Estimates, from a fitted model

# ML-estimated linear thermal expansion coefficient [ppm/°C]; ML-estimated thermal conductivity [W/(cm K)]
tantalum beryllium nitride TaBe2N3: 6.4, 0.10
TiZn2Al intermetallic: 14.0, 0.49
F2Se: 30.6, 0.016
sodium iron cobalt oxide Na0.98Fe0.6Co0.4O2: 9.6, 0.064
cadmium cobalt oxide CdCo2O4: 6.8, 0.078
AlGeO4Rb: 11.5, 0.027
calcium gallium arsenide CaGaAs: 16.5, 0.027
praseodymium palladium telluride PrPdTe: 15.2, 0.069
NO3: 34.8, 0.033
MgCuGeO4: 7.6, 0.047
AsSY: 12.7, 0.034
As2O8Sr3: 14.4, 0.025
lanthanum titanium oxide La5Ti4O16: 11.1, 0.022
molybdenum oxide MoO6: 32.0, 0.026
ZrS1.4Te0.6O8: 7.4, 0.027